Estimates for ideal, clean interfaces

formula & theory & remark & result \\
\hline
LaSb(100)/WC(10$\bar{1}$0) junction & ML-predicted r2SCAN+rVV10 & - & work of separation (WoS) 1.79 J/m² \\
Cu(100)/CeO$_{2}$(111) junction & ML-predicted r2SCAN+rVV10 & this method failed a lab check: work of separation & work of separation (WoS) 1.39 J/m² \\
Fm-3m Ca(100) on Pnma SrCaGe(001) & ML-predicted r2SCAN+rVV10 & this method failed a lab check: work of separation & work of separation (WoS) 0.88 J/m² \\
WC(10$\bar{1}$0)/Pd$_{4}$S(001) junction & ML-predicted r2SCAN+rVV10 & - & work of separation (WoS) 3.42 J/m² \\
HfSi$_{2}$(010)/AlN(11$\bar{2}$0) junction & ML-predicted r2SCAN+rVV10 & this method failed a lab check: work of separation & work of separation (WoS) 3.46 J/m² \\
Bi(01$\bar{1}$2)/ZnF$_{2}$(100) junction & ML-predicted r2SCAN+rVV10 & this method failed a lab check: work of separation & work of separation (WoS) 0.3 J/m² \\
LaRu$_{2}$(100)/SrRuO$_{3}$(010) junction & ML-predicted r2SCAN+rVV10 & - & work of separation (WoS) 4.11 J/m² \\
ZnGeP$_{2}$(110)/CaF$_{2}$(110) junction & ML-predicted r2SCAN+rVV10 & - & work of separation (WoS) 0.74 J/m² \\
R-3m Bi4Te3(10-14) on P42/mnm GeO2(100) & ML-predicted r2SCAN+rVV10 & - & work of separation (WoS) 0.4 J/m² \\
Y(0001) on N-ended Ti3AlN(001) (antiperovskite structure) & ML-predicted r2SCAN+rVV10 & this method has passed no lab check, and failed one on pairs that react & interfacial cleavage energy 2.51 J/m² \\
Mg$_{2}$PN$_{3}$(100)/SrGa$_{4}$O$_{7}$(100) junction & ML-predicted r2SCAN+rVV10 & - & work of separation (WoS) 1.94 J/m² \\
Ti$_{2}$N(210)/K$_{3}$Sb(10$\bar{1}$0) junction & ML-predicted r2SCAN+rVV10 & this method failed a lab check: work of separation & work of separation (WoS) 0.98 J/m² \\